{"formula": "amorphous B53Al31Zr16 oxide", "xc": "ML-r2SCAN with HSE06's shift", "remark": "a learned potential made the glass; this method failed a lab check", "predicted optical band gap (Tauc) [eV]": 5.76}
{"formula": "Ca5 Ge1 P2", "sg": "#11", "xc": "ML-r2SCAN+rVV10", "isotopically pure average lattice thermal conductivity at room temperature (r2SCAN, BTE) [W/m-K]": 1.81}
{"formula": "Ac4 O24 Se1 Te7 Tl4", "sg": "#14", "xc": "ML-r²SCAN", "effective mass of electrons [mₑ]": 1.84}
{"formula": "a-Ti0.7Sc0.3O1.85 on a 4H-SiC substrate", "xc": "ML-r2SCAN with hybrid band edges", "remark": "a learned potential made the glass; this method failed a lab check", "conduction band discontinuity (Ti0.7Sc0.3O1.85 relative to 4H-SiC) [eV]": -0.32}
{"formula": "BaAlBi2", "sg": "Cmcm", "xc": "ML-r²SCAN", "predicted band gap [eV]": 0.00}
{"formula": "amorphous 69.3ZnO·20.3B2O3·10.5In2O3", "xc": "ML-r2SCAN+rVV10", "remark": "a learned potential made the glass", "elastic modulus [GPa]": 84}
{"formula": "β-AlIn0.25Ga0.75O3/β-In0.25Ga1.75O3 heterojunction, coherently strained to (010)-oriented β-Al0.5In0.5GaO3", "xc": "an ML model of a dielectric-dependent hybrid+SOC", "remark": "this method failed a lab check", "valence-band offset (β-AlIn0.25Ga0.75O3 minus β-In0.25Ga1.75O3) [eV]": -0.05}
{"formula": "C3 Hf1", "sg": "#15", "case": "neutral Hf vacancy defect (VHf), Hf-rich", "xc": "ML-r²SCAN", "formation energy [eV]": 4.89}
{"formula": "Mn1 Si1 Ti1", "sg": "#189", "case": "(10-12) facet", "xc": "ML-r²SCAN", "surface energy [J m-2]": 2.22}
{"formula": "S28 Si5 Y12", "sg": "#143", "case": "temperature: 300", "xc": "ML-r²SCAN", "isotopically pure average lattice thermal conductivity at room temperature (r2SCAN, BTE) [W/m-K]": 1.24}
{"formula": "Al", "sg": "Fm-3m", "case": "dilute Sc solute", "xc": "ML-r²SCAN", "ΔH_sol (elemental solute reference) [eV]": -1.22}
{"formula": "Pd7Se4 (100)/RbCl (100)", "xc": "ML-r2SCAN+rVV10", "remark": "this method failed a lab check", "work of interfacial separation [J m-2]": 0.59}
{"formula": "Ca7 Mg16 Mo8 N32 Sr1", "sg": "#76", "xc": "ML-r²SCAN", "predicted band gap [eV]": 2.63}
{"formula": "Al1 Ga3 Zn1", "sg": "#51", "xc": "ML-r²SCAN", "incompressibility [GPa]": 69}
{"formula": "crystalline WZrN2 on an a-ZrO2 substrate", "xc": "ML-r²SCAN", "remark": "a learned potential made the glass; this method failed a lab check", "eWF [eV]": 4.16}
{"formula": "Au (111)/K2NiF4-type Sr2TiO4 (001)", "xc": "ML-r2SCAN+rVV10 with HSE06 band edges", "φ_Bn [eV]": 2.09}
{"formula": "amorphous W53Zr34Al13", "xc": "ML-r²SCAN", "remark": "a learned potential made the glass", "volumetric mass density [g/cm3]": 11.91}
{"formula": "Ge7 O23 Si2 Y6", "sg": "#2", "xc": "ML-r²SCAN", "remark": "without LO-TO splitting", "highest Γ-point phonon frequency [cm⁻¹]": 951}
{"formula": "Ga1 O9 Sr3 Ti2", "sg": "#164", "xc": "ML-r²SCAN", "predicted band gap [eV]": 0.00}
{"formula": "amorphous Ni60Ba34Zr6 oxide", "xc": "ML-r2SCAN+rVV10", "remark": "a learned potential made the glass", "energy of formation from the elements [eV per atom]": -2.12}
{"formula": "hafnium", "sg": "#194", "case": "dilute solid solution of barium", "xc": "ML-r²SCAN", "ΔH_sol (elemental solute reference) [eV]": 3.07}
{"formula": "CuLaSbO6", "sg": "P42nm", "case": "at 300 K", "xc": "ML-r2SCAN+U", "lattice thermal conductivity κ_l in the absence of isotopic disorder [W/m-K]": 4.9}
{"formula": "Co1 Cu2 P2", "sg": "#164", "case": "neutral P vacancy defect (VP), P-rich", "xc": "ML-r²SCAN", "formation energy [eV]": 1.11}
{"formula": "film of Ta3AlC2 (0001) on K2SiF6 (111)", "xc": "ML-r2SCAN+rVV10 with HSE06 band edges", "remark": "this method failed a lab check", "φ_Bn [eV]": 4.68}
{"formula": "Mg6 Pd1", "sg": "#63", "case": "(001) facet", "xc": "an ML model of the study of adsorption in HSE06 (starting from r2SCAN's structures)", "CH3 adsorption energy (HSE06) [eV]": 0.51}
{"formula": "Cd1 Se4 Tl6", "sg": "#186", "case": "(10-10) facet, from the bulk band edges", "xc": "ML-r2SCAN+rVV10", "valence band maximum below the vacuum level [eV]": 4.22}
{"formula": "B1 Ce2 N1", "sg": "#12", "xc": "ML-r²SCAN", "predicted band gap [eV]": 0.00}
{"formula": "ZrMnZnO", "sg": "Cmcm", "case": "neutral Zn vacancy, Zn-rich", "xc": "ML-r²SCAN", "formation energy [eV]": 1.40}
{"formula": "La1 Sb2 Sn4", "sg": "#136", "xc": "ML-HSE06", "predicted band gap [eV]": 0.00}
{"formula": "Si/Si0.46875Ge0.53125 heterojunction, coherently strained to (001)-oriented Si0.5Ge0.5", "xc": "ML-HSE06+SOC", "remark": "this method failed a lab check", "valence-band offset (Si minus Si0.46875Ge0.53125) [eV]": -0.29}
{"formula": "Nd2CuInO6", "sg": "P21/c", "xc": "ML-r²SCAN", "incompressibility [GPa]": 163}
{"formula": "MoPd on an a-HfO2 substrate, with 2 interfacial O atoms per nm²", "xc": "ML-r²SCAN", "remark": "a learned potential made the glass", "unrelaxed work of separation [J m-2]": 2.43}